Machine-learning estimates, not calculations

tetragonal CdGeAs2 (110) with a hexagonal ZrB2 (0001) overlayer
functional: surrogate r2SCAN+rVV10
remark: this method failed a lab check: work of separation
work of separation: 2.9 J/m²

P6222 NbGe2(0001) on R-3m Bi2Te2S(0001)
functional: surrogate r2SCAN+rVV10
remark: this method failed a lab check: work of separation
work of separation: 0.8 J/m²

tetragonal ZnF2 (110) with an orthorhombic CrB (010) overlayer
functional: surrogate r2SCAN+rVV10
remark: this method failed a lab check: work of separation
work of separation: 1.5 J/m²

cubic ZrC (100) with a tetragonal MoO2 (001) overlayer
functional: surrogate r2SCAN+rVV10
work of separation: 2.4 J/m²

AuCu3-type TmIn3 (100) with a monoclinic Ni5Ge3 (100) overlayer
functional: surrogate r2SCAN+rVV10
work of separation: 3 J/m²

R-3c LaAlO3(01-12) on F-43m ZnS(100)
functional: surrogate r2SCAN+rVV10
work of separation: 1.6 J/m²

Pm-3m YPt3(100) on Pm-3m TmMg(110)
functional: surrogate r2SCAN+rVV10
work of separation: 4.4 J/m²

F-43m InAs(100) on Fdd2 Ba3P4(100)
functional: surrogate r2SCAN+rVV10
work of separation: 1.5 J/m²